Machine-learning estimates, not calculations

1. monoclinic Pd5B2(100)/rock-salt KH(110): ML-r2SCAN+rVV10 (remark: this method failed a lab check: work of separation) work of separation 1.44 J m⁻²
2. P63/mmc Ti2AlN(0001) on I4/mmm Pt2Si(100): ML-r2SCAN+rVV10 work of separation 4.78 J m⁻²
3. tetragonal Sn(110)/cubic RbCl(100): ML-r2SCAN+rVV10 (remark: this method failed a lab check: work of separation) work of separation 0.22 J m⁻²
4. hexagonal AuSn(10-10)/hexagonal BeO(10-10): ML-r2SCAN+rVV10 (remark: this method failed a lab check: work of separation) work of separation 0.62 J m⁻²
5. cubic MgPd(100)/hexagonal C(0001): ML-r2SCAN+rVV10 work of separation 0.73 J m⁻²
6. cubic AlP(110)/β-TeO3(01-12): ML-r2SCAN+rVV10 work of separation 3.18 J m⁻²
7. orthorhombic Ag3Sn(100)/orthorhombic CaH2(011): ML-r2SCAN+rVV10 (remark: this method failed a lab check: work of separation) work of separation 0.84 J m⁻²
8. fcc Pd(100)/rhombohedral Zr3O(0001): ML-r2SCAN+rVV10 work of separation 5.56 J m⁻²
9. hexagonal Ta3AlC2(0001)/L12 ScRh3(111): ML-r2SCAN+rVV10 work of separation 5.22 J m⁻²
10. hexagonal SrAg5(0001)/monoclinic Pt3Si(11-1): ML-r2SCAN+rVV10 work of separation 2.87 J m⁻²
11. Fm-3m Rh(111) on P6/mmm SrAg5(11-21): ML-r2SCAN+rVV10 work of separation 2.78 J m⁻²
12. hexagonal NbAu2(10-11)/hexagonal Nb4AlC3(0001): ML-r2SCAN+rVV10 work of separation 4.37 J m⁻²